Estimates, from a fitted model

# ML-estimated band-gap energy [electron-volts]; ML-estimated thermal conductivity [W/(m K)]; ML-estimated mean atomic volume [Å³]; ML-estimated characteristic Debye temperature [K]; ML-estimated enthalpy of formation [eV/atom]
FeSr₃S₄Cl = 1.6 1.3 24.5 270 -2.0
Ga₀.₀₅B₀.₉₅N = 5.6 66 8.14 1200 -1.3
NiZnSeF = 1.5 7.0 15.16 250 -1.2
CuFeSr₂H₆ = 1.9 2.3 10.97 410 -0.42
rhombohedral CuBiNb₂Se₆ (R3̄) = 0.61 1.2 23.3 200 -0.66
orthorhombic ZnSrSeO (Pnma) = 3.1 2.3 20.6 290 -2.0
K₀.₈₅Ag₀.₁₅TmS₂ = 3.0 1.5 25.1 260 -2.0
CeCs₂I₆ = 2.5 0.53 46.8 100 -1.7
tetragonal EuP₄Ir₄Pb₂ (I4̄2m) = 0.38 3.3 18.65 230 -0.63
KPCu₀.₉₈Ag₀.₀₂Te₃ = 1.1 0.9 30.3 150 -0.37
AgGaBa₄Se₆ = 2.3 0.65 29.8 200 -1.7
Na₁.₂Li₀.₈Lu₁.₄₅Ta₃O₁₀ = 4.4 1.6 12.15 390 -3.1
FeAl₄S₇ = 2.3 2.2 19.57 380 -1.2
GdS₀.₄Te₀.₆I = 2.4 1.0 35.4 150 -1.8
Y2SSe2 = 2.4 2.5 25.8 270 -2.3
Sr₀.₇Ba₀.₃ZrSe₃ = 1.2 0.72 26.6 240 -1.9
La2PbGe2S6O = 2.3 0.78 23.2 250 -1.5
LiCoN = 0.77 17 11.06 440 -0.35
CaSe6 (Pm-3m) = 1.4 3.8 27.5 170 -0.55
InP₀.₉₉Ge₀.₀₁ = 1.4 39 25.3 300 -0.34
Bi₂Ba₄Te₂Se₅ = 0.9 0.58 34.3 180 -1.5
Fe₇LiO₁₂ = 2.1 7.1 10.26 570 -1.8
KGa₀.₉₈₃Sn₀.₀₁₇S₂ = 3.4 2.2 25.0 240 -1.2
Li0.15VAg1.85I3O11 = 2.4 0.73 14.59 230 -0.73
Bi1.06Sb0.94Se2S = 0.69 0.67 26.6 180 -0.29
SbNbSe₄ = 0.9 1.2 24.9 190 -0.56
RbP4N7 = 4.7 10 11.89 660 -0.62
GdFe₃S₃ = 0.75 1.8 16.37 310 -1.0
Hf₁₂Eu₂P₃N₂₃ = 1.8 4.9 11.94 440 -1.6
Ba₀.₃Sr₂.₇Si₂As₄ = 1.2 1.7 27.2 270 -0.9
PbNb1.6Ta0.4V2O11 = 2.1 1.8 14.74 340 -2.5
ZnNdSe₂ = 1.7 1.1 24.0 230 -1.6